Learned estimates of DFT results

[ML-HSE06] NaTiHNO4F in P21/c: estimated E_g = 4.63 eV
[ML-HSE06] TiBaTeO6 in P-31c: estimated E_g = 4.19 eV
[ML-HSE06] CrHoS4Br in C2/m (remark: 4f levels left out): estimated E_g = 0.89 eV
[ML-HSE06] Mo2Y2O7 in I41/a: estimated E_g = 1.01 eV
[ML-HSE06] ReCoTeHBr4 in P-1: estimated E_g = 2.05 eV
[ML-HSE06] Be15ZnO16 in P3m1: estimated E_g = 7.58 eV
[ML-HSE06] Al4PS2Br5 in Cmc21: estimated E_g = 4.14 eV
[ML-HSE06] Al2Sc5B28C3 in P1: estimated E_g = 0.00 eV
[ML-HSE06] SrCa7Hf2N8 in Cmcm: estimated E_g = 2.43 eV
[ML-HSE06] Cr2Ba3TeO9 in Ama2: estimated E_g = 3.05 eV
[ML-HSE06+D3] Sn12PoSe23 in R3: estimated E_g = 0.70 eV
[ML-HSE06] TiFeGdMgO6 in P21: estimated E_g = 3.87 eV